Task: estimate the ML-r²SCAN result for Ba4Na6CdO8 (space group P-3m1, #164).
Answer: spacing of the two lowest CBs 1.1 eV